Estimates for ideal, clean interfaces

## Fd-3m Pd13Te3(100) on Fm-3m YSe(100)
ML-estimated r2SCAN+rVV10 results
W_sep: 2.41 J/m2